crystal, symmetry, theory, result
C15H8OBr4, Cmce, ML-r2SCAN+rVV10, hole eff. mass 4.8 m_e
Li2SbAsF12, R-3, ML-r2SCAN+rVV10, hole eff. mass 23.7 m_e
FrTiTe2, C2/c, ML-r2SCAN+rVV10, hole eff. mass 8.1 m_e
LaHO, P4/nmm, ML-DFT-r2SCAN, hole eff. mass 1.04 m_e
Cs2CdBr3F, C2/c, ML-r2SCAN+rVV10, hole eff. mass 3.21 m_e
Tl3Al13S21, Cm, ML-DFT-r2SCAN, hole eff. mass 4.3 m_e
CuCeH2Cl8, Cmc21, ML-r2SCAN+rVV10, hole eff. mass 5.2 m_e
Cs3AsS4, C2, ML-r2SCAN+rVV10, hole eff. mass 4.4 m_e
PuPbNa2Te4, P-1, ML-r2SCAN+rVV10, hole eff. mass 1.11 m_e
La2Al(OH)6Br·2H2O, P-1, ML-r2SCAN+rVV10, hole eff. mass 7.0 m_e
In2CuNaTe4, P6_3/mcm, ML-r2SCAN+rVV10, hole eff. mass 0.74 m_e
Cd2BaTe3, P2_1/c, ML-r2SCAN+rVV10, hole eff. mass 0.80 m_e
CsNpS2O8, P2_1/c, ML-DFT-r2SCAN, hole eff. mass 48 m_e
CsAu2AsS4, I222, ML-r2SCAN+rVV10, hole eff. mass 0.92 m_e
In6SiTe9S2, Pbca, "ML-r2SCAN, without spin-orbit coupling, averaged at 300 K, over all directions", avg. mh* 1.82 m_e
VGaCa2O6, Fm-3m, ML-DFT-r2SCAN, hole eff. mass 1.77 m_e
Na2Sn(SO3)2·2H2O, P-1, ML-r2SCAN+rVV10, hole eff. mass 4.4 m_e
PaK3O7, P2_1/m, ML-r2SCAN+U, hole eff. mass 6.6 m_e
Zr2TiN4, Pnma, "an ML model of a calculation of effective masses (r2SCAN on HSE06's structure, without spin-orbit coupling)", avg. mh* 0.83 m_e
Mo2FeCuO8, C2/c, ML-r2SCAN+U, hole eff. mass 9.3 m_e
CsGeI2Br, Cm, ML-r2SCAN+rVV10, hole eff. mass 0.124 m_e
ordered Ba0.75Sr0.25SeO4, Cmcm, ML-DFT-r2SCAN, hole eff. mass 7.5 m_e
Rb3In2ScS6, C2/m, ML-r2SCAN+rVV10, hole eff. mass 1.24 m_e
ScAuSrSe3, Cmcm, ML-DFT-r2SCAN, hole eff. mass 0.58 m_e
SnMgAg2Se4, I-42m, ML-r2SCAN+rVV10, hole eff. mass 0.79 m_e
RbZrF5, P4/mmm, ML-DFT-r2SCAN, hole eff. mass 8.1 m_e
Rb7Ag5S6, Amm2, ML-r2SCAN+rVV10, hole eff. mass 4.5 m_e
BaNaSb, P4/nmm, ML-r2SCAN+rVV10, hole eff. mass 0.50 m_e
Tl3SbAs2Cl3F9, R3, ML-DFT-r2SCAN, hole eff. mass 2.88 m_e
Mg2BaTeO6, P1, ML-DFT-r2SCAN, hole eff. mass 5.6 m_e
WNa3H8, I-42m, ML-DFT-r2SCAN, hole eff. mass 13.1 m_e
Ca2SbBr, C2/c, ML-r2SCAN+rVV10, hole eff. mass 0.74 m_e